Machine-learning estimates, not calculations

| compound | space group | case | theory | remark | result |
|---|---|---|---|---|---|
| cubic Sc2O3 | Ia-3, cubic | Ca incorporated on the Sc sublattice paired with W incorporated on the Sc sublattice | ML-HSE06 | shallow levels aren't counted | (−2/−1) thermodynamic transition level below the conduction band edge 0.28 eV |
| monoclinic Ga2O3 | - | La incorporated on the Ga sublattice paired with Ti incorporated on the Ga sublattice | ML-predicted HSE06 | shallow levels aren't counted | (0/+1) thermodynamic transition level below the conduction band edge 0.51 eV |
| theta-Al2O3 | - | Mg incorporated on the Al sublattice paired with Sb incorporated on the Al sublattice | ML-predicted HSE06 | shallow levels aren't counted | (−1/+1) thermodynamic transition level below the conduction band edge 2.32 eV |
| polar orthorhombic HfO2 | Pca21, orthorhombic | N incorporated on the O sublattice paired with interstitial Li | estimated HSE06 | shallow levels aren't counted | (+4/+6) thermodynamic transition level below the conduction band edge 5.05 eV |